Neural-network predictions for known or invented materials:

MgZnCd6O8 (space group Pmn21), interstitial Mg; ML-HSE06 hybrid DFT (remark: further charges may be stable); trap level Et − Ev (0/+) 1.56 eV
hexagonal Co(0001) on SnSe(111) [Cmcm]; ML-r2SCAN+rVV10 with HSE06 band edges (remark: this method failed a lab check); ΦBn 0.05 eV
CuAu(101) on a KBr(110) (rock salt type) substrate; ML-r2SCAN+rVV10 with HSE06 band edges; ΦBn 2.51 eV
Ga2GeTe (space group I-42d); ML-r2SCAN meta-GGA; average linear thermal expansivity at T = 300 K 8.5 ppm/°C
WAl2O6 (space group P42/mnm); ML-r2SCAN+U; modulus of rigidity (G) 140 GPa
Al2O3–TiO2–Ta2O5 glass (33.3 mol% Al2O3, 48.5 mol% TiO2, 18.2 mol% Ta2O5); ML-r2SCAN meta-GGA (remark: a learned potential made the glass); formation energy per atom -2.99 eV atom⁻¹
HfFe3 (space group P-1), (012) facet; ML-r2SCAN meta-GGA; surface energy per unit area 2.51 J m-2
SiO2-ZrO2 glass (molar ratio 85:15); ML-r2SCAN with HSE06's shift (remark: a learned potential made the glass; this method failed a lab check); estimated optical band gap (Tauc) 6.13 eV
Te81Co11Ge8 glass; ML-r2SCAN+rVV10 (remark: a learned potential made the glass); formation energy per atom 0.03 eV atom⁻¹
Cs2GeI2Br2 (space group P-31c); ML-r2SCAN+rVV10; effective mass of electrons 0.42 m_0
glassy Ni89W7Ti4; ML-r2SCAN meta-GGA (remark: a learned potential made the glass); formation energy per atom 0.06 eV atom⁻¹
MnPr2BaS5 (space group I4/mcm), V_Ba center; ML-r2SCAN with HSE06 band edges (remark: further charges may be stable; 4f levels left out); trap level Et − Ev (0/+) 0.33 eV
β-AlIn0.25Ga0.75O3/β-AlIn0.5Ga0.5O3 heterostructure, pseudomorphic on β-Ga2O3(001); an ML model of a dielectric-dependent hybrid + spin-orbit coupling (remark: this method failed a lab check); valence band discontinuity ΔEv (positive if higher in β-AlIn0.25Ga0.75O3) -0.19 eV
ZnSeO3 (space group Pnma); ML-r2SCAN meta-GGA; ε(0) 15.9
Pnma BaCl2(001) on F-43m YNiBi(110); ML-r2SCAN+rVV10 with HSE06 band edges; valence band discontinuity ΔEv (positive if higher in BaCl2) -4.91 eV
NH4In(HPO3)2 (space group P63mc); ML-HSE06 hybrid DFT; estimated bandgap 6.12 eV
Re16H11F4CsO6 (space group P-1); ML-r2SCAN+rVV10; hole effective mass 7.5 m_0
β-(Al0.75In0.25)2O3/β-Al1.25In0.5Ga0.25O3 heterostructure, pseudomorphic on β-Al1.5In0.5O3(−201); an ML model of a dielectric-dependent hybrid + spin-orbit coupling (remark: this method failed a lab check); conduction band discontinuity ΔEc (positive if higher in β-Al1.25In0.5Ga0.25O3) -0.37 eV
MnNi3 on ZnO(000-1); ML-r2SCAN with HSE06 band edges (remark: this method failed a lab check); ΦBn 0.00 eV
MnCuTb2O6 (space group P2/m); ML-r2SCAN+U; hole effective mass 1.86 m_0
AlPdAg2F6 (space group P-1), (-111) facet; ML-r2SCAN meta-GGA; surface energy per unit area 0.44 J m-2
zinc metatitanate (space group P1); ML-r2SCAN meta-GGA; estimated bandgap 3.10 eV
gold (space group Fm-3m), dilute S solute; ML-r2SCAN meta-GGA; solution energy relative to the elemental solute 1.44 eV
P63/mmc Al5C3N(0001) on 4H SiC(10-10); ML-r2SCAN+rVV10 with HSE06 band edges; valence band discontinuity ΔEv (positive if higher in Al5C3N) 0.06 eV
C86H14 glass (2.630 g/cm3); ML-r2SCAN+rVV10 (remark: a learned potential made the glass); Young's modulus of elasticity 451 GPa
SnAg2PdLa (space group Imm2); ML-HSE06 hybrid DFT; estimated bandgap 0.00 eV
YbScCuPt3 (space group R-3m); ML-r2SCAN meta-GGA; modulus of rigidity (G) 65 GPa
bilayer NiCl2O8; ML-r2SCAN+rVV10 (remark: this method failed a lab check); work of separation 0.186 J m-2
VNi2Ga on ZnSe(001); ML-r2SCAN with HSE06 band edges (remark: this method failed a lab check); ΦBn 1.05 eV
a-SiO2/(Li,V)Ox/a-HfO2 (Li:V = 50:50 in the interlayer); ML-r2SCAN meta-GGA (remark: a learned potential made the glass; this method failed a lab check; the HfO2 is largely crystalline); threshold voltage shift -0.723 V
CaZn2Sn2 (space group P21/m); ML-r2SCAN meta-GGA; modulus of rigidity (G) 20.7 GPa
ZrZn2O4 (space group Fd-3m), at 300 K; ML-r2SCAN meta-GGA; isotopically pure κph 4.6 W/m·K